{"formula": "K4Na2Np2O13Os", "sg": "No. 2", "xc": "ML-HSE", "estimated energy gap [eV]": 2.0}
{"formula": "CuInS4Si", "sg": "No. 82", "case": "Fe substitutional on Cu", "xc": "ML-r2SCAN with HSE06 band edges", "remark": "further charges may be stable", "donor level (1+/0) above E_v [eV]": 1.8}
{"formula": "I4/mmm Bi2O2Se(101) on C2/m Gd3BiO3(100)", "xc": "ML-r2SCAN+rVV10", "remark": "this method failed a lab check", "interface separation energy [J/m2]": 1.3}
{"formula": "AgS3SrY", "sg": "No. 11", "xc": "ML-r2SCAN and r2SCAN+rVV10", "static relative permittivity": 14}
{"formula": "F-43m SiGe(110) on P2/c InTaO4(110)", "xc": "ML-r2SCAN+rVV10 with HSE06 band edges", "valence band lineup (SiGe measured from InTaO4) [eV]": 4.0}
{"formula": "amorphous SnO2–ZrO2–In2O3–Al2O3 (53.8 mol% SnO2, 29.2 mol% ZrO2, 14.6 mol% In2O3, 2.3 mol% Al2O3)", "xc": "ML-r2SCAN+rVV10", "remark": "a learned potential made the glass", "mass density (ρ) [g/cm³]": 6.2}
{"formula": "Be2N2Zn", "sg": "No. 1", "case": "N–Be antisite pair, charge: 0", "xc": "ML-r²SCAN", "antisite pair formation energy (nearby sites) [eV]": 7.2}
{"formula": "LaMgCu2Zn2", "sg": "P-3m1", "xc": "ML-r²SCAN", "estimated energy gap [eV]": 0.0}